Machine-learning estimates, not calculations

crystal; space group; system; theory; result
wurtzite GaN; P63mc; vacancy of Ga next to interstitial Cl; surrogate HSE06; complex binding energy (V_{Ga}^× + Cl_{i}^• ⇌ (V_{Ga}–Cl_{i})^•, isolated defects minus complex) 3.06 eV
monoclinic ordered Hf0.5Zr0.5O2; Pc; P_{Zr}-Na_{Zr}, ordered mixed crystal; ML-HSE06; complex binding energy (neutral defects, isolated defects minus complex) 4.93 eV
ferroelectric orthorhombic hafnium(IV) oxide; -; V_{O}-Ag_{Hf}; ML-predicted HSE06; complex binding energy (Ag_{Hf}′ + V_{O}^•• ⇌ (Ag_{Hf}–V_{O})^•, isolated defects minus complex) 1.6 eV
4H-carborundum; -; Se_{Si}-Sb_{Si}; ML-HSE06; complex binding energy (Fermi energy at the conduction band edge, isolated defects minus complex) 0.28 eV
monoclinic indium gallium zinc oxide; P2/m; Si_{Ga}-Ge_{Zn}, ordered mixed crystal; ML-HSE06; complex binding energy (neutral defects, isolated defects minus complex) -0.62 eV
gallium monoarsenide; -; La_{Ga}-Ca_{Ga}; ML-HSE06; complex binding energy (Ca_{Ga}′ + La_{Ga}^× ⇌ (Ca_{Ga}–La_{Ga})′, isolated defects minus complex) -0.04 eV
elemental silicon; -; O_{i}-Cr_{i}; surrogate HSE06; complex binding energy (Fermi energy at the valence band edge, isolated defects minus complex) 0.53 eV
β-gallium sesquioxide; C2/m; Cl_{i}-Fe_{Ga}; estimated HSE06; complex binding energy (Fe_{Ga}^× + Cl_{i}′ ⇌ (Fe_{Ga}–Cl_{i})′, isolated defects minus complex) 0.52 eV
C; Fd-3m; As on C's site next to Bi on C's site; ML-predicted HSE06; complex binding energy (As_{C}^• + Bi_{C}^• ⇌ (As_{C}–Bi_{C})^••, isolated defects minus complex) -3.13 eV
hexagonal lanthanum sesquioxide; P-3m1; Zn_{La}-P_{La}; ML-estimated HSE06; complex binding energy (P_{La}^•• + Zn_{La}′ ⇌ (P_{La}–Zn_{La})^•, isolated defects minus complex) 0.8 eV
rutile SnO2; P42/mnm; Al on Sn's site next to Si on Sn's site; ML-estimated HSE06; complex binding energy (neutral defects, isolated defects minus complex) 0.51 eV
2H-moly disulfide; -; F_{S}-B_{Mo}; estimated HSE06; complex binding energy (Fermi energy at the conduction band edge, isolated defects minus complex) 1.28 eV
aluminium nitride; -; Cr_{i}-Si_{Al}; ML-predicted HSE06; complex binding energy (neutral defects, isolated defects minus complex) 1.33 eV
alpha-aluminum(III) oxide; R-3c; O_{i}-As_{O}; ML-HSE06; complex binding energy (As_{O}′ + O_{i}^× ⇌ (As_{O}–O_{i})′, isolated defects minus complex) 1.47 eV
germanium; -; I_{Ge}-B_{Ge}; estimated HSE06; complex binding energy (Fermi energy at the valence band edge, isolated defects minus complex) 0.75 eV
h-boron nitride; P6_3/mmc; Y_{B}-C_{N}; estimated HSE06; complex binding energy (neutral defects, isolated defects minus complex) 0.74 eV
zinc blende ZnS; -; O_{i}-Y_{Zn}; estimated HSE06; complex binding energy (Y_{Zn}^• + O_{i}′′ ⇌ (Y_{Zn}–O_{i})′, isolated defects minus complex) 1.5 eV
cubic calcium difluoride; -; N_{i}-W_{Ca}; ML-estimated HSE06; complex binding energy (W_{Ca}′ + N_{i}′ ⇌ (W_{Ca}–N_{i})′′, isolated defects minus complex) 0.57 eV
m-zirconium(IV) oxide; -; vanadium interstitial neighboring Ta replacing Zr; ML-HSE06; complex binding energy (neutral defects, isolated defects minus complex) 0.54 eV
rutile germanium(IV) oxide; -; Fe_{Ge}-As_{Ge}; estimated HSE06; complex binding energy (Fermi energy at the conduction band edge, isolated defects minus complex) 0.32 eV
anatase TiO2; I41/amd; La on Ti's site next to Lu on Ti's site; ML-HSE06; complex binding energy (Fermi level at the host's own trapped hole's level, isolated defects minus complex) 0.1 eV
tetragonal zirconium(IV) silicate; I4_1/amd; P_{O}-Cl_{O}; ML-predicted HSE06; complex binding energy (Cl_{O}^• + P_{O}^••••• ⇌ (Cl_{O}–P_{O})^••••••, isolated defects minus complex) -1.08 eV
MgO; Fm-3m; C on Mg's site next to P on Mg's site; ML-predicted HSE06; complex binding energy (C_{Mg}^× + P_{Mg}′ ⇌ (C_{Mg}–P_{Mg})′, isolated defects minus complex) 3.9 eV